Surrogate-model predictions for real and hypothetical materials (not simulated directly):

When VPd2Pt (P4/mmm) is calculated with ML-r²SCAN, the single-crystal elastic constant C44 is 113.7 GPa.
When V2Ni9Pd (P4/mmm) is calculated with ML-r²SCAN, the ρλ along the worst axis is 48.1 ×10⁻¹⁶ Ω m².